{"compound": "AgGa4Y2Zn3", "space_group": "P-4m2, No. 115", "system": "(100) surface plane", "method": "an ML model of the study of adsorption in HSE06 (starting from r2SCAN's structures)", "HSE06 ΔE_ads(H) [eV]": -0.45}
{"compound": "Sr6SiSnGeN8", "space_group": "Cc", "system": "(010) surface", "method": "an ML model of the study of adsorption in HSE06+D4 (starting from r2SCAN's structures)", "E_ads of CO (HSE06+D4) [eV]": -1.61}
{"compound": "LaNRhSi", "space_group": "P4/nmm, No. 129", "system": "(102) surface plane", "method": "ML-r2SCAN meta-GGA", "energy of hydrogen adsorption with the regularized-restored SCAN (r²SCAN) functional [eV]": -0.67}
{"compound": "Ga2Mn5Ta5", "space_group": "Cm, No. 8", "system": "(11-1) surface plane", "method": "ML-RPBE", "ΔE_C (RPBE) [eV]": 0.76}
{"compound": "Ga2PtZn", "space_group": "P2_1/m, No. 11", "system": "(11-1) surface plane", "method": "ML-RPBE", "energy of adsorption of CO (GGA-RPBE) [eV]": -0.48}
{"compound": "AuMgPd2", "space_group": "Fm-3m, No. 225", "system": "(100) surface plane", "method": "an ML model of the study of adsorption in HSE06+D4 (starting from r2SCAN's structures)", "ΔE_H* (HSE06+D4) [eV]": -0.54}
{"compound": "O7Ti2Tl2", "space_group": "P2_1, No. 4", "system": "(10-1) surface plane", "method": "ML-RPBE", "ΔE_O (RPBE) [eV]": 3.05}
{"compound": "CePt3", "space_group": "Pm-3m, No. 221", "system": "(111) surface plane", "method": "an ML model of the study of adsorption in HSE06+D4 (starting from r2SCAN's structures)", "ΔE_H* (HSE06+D4) [eV]": -0.88}
{"compound": "In5Ga5Sn", "space_group": "P-6m2", "system": "(10-12) surface", "method": "ML-r2SCAN meta-GGA", "energy of hydrogen adsorption with the regularized-restored SCAN (r²SCAN) functional [eV]": 0.29}
{"compound": "Y3V4O12", "space_group": "P21", "system": "(21-1) surface", "method": "an ML model of the study of adsorption in HSE06+D4 (starting from r2SCAN's structures)", "E_ads of NH3 (HSE06+D4) [eV]": -1.33}
{"compound": "LaTe", "space_group": "Fm-3m, No. 225", "system": "(111) surface plane", "method": "an ML model of the study of adsorption in HSE06 (starting from r2SCAN's structures)", "HSE06 ΔE_ads(H) [eV]": -0.85}
{"compound": "LaCuTe2", "space_group": "P3m1", "system": "(10-11) surface", "method": "an ML model of the study of adsorption in HSE06+D4 (starting from r2SCAN's structures)", "ΔE_O* (HSE06+D4) [eV]": 0.71}
{"compound": "ScHf5N5", "space_group": "R3m", "system": "(13-41) surface", "method": "ML-RPBE", "energy of adsorption of CO (GGA-RPBE) [eV]": -2.93}
{"compound": "FeAl2O4", "space_group": "Fd-3m", "system": "(100) surface", "method": "ML-RPBE", "ΔE_O (RPBE) [eV]": 0.41}
{"compound": "CrGa24Pb4Te7", "space_group": "P-1, No. 2", "system": "(112) surface plane", "method": "ML-RPBE", "energy of adsorption of CH3 (GGA-RPBE) [eV]": 0.78}
{"compound": "AgAs2Dy", "space_group": "Pnma, No. 62", "system": "(101) surface plane", "method": "ML-RPBE", "ΔE_H (RPBE) [eV]": -0.04}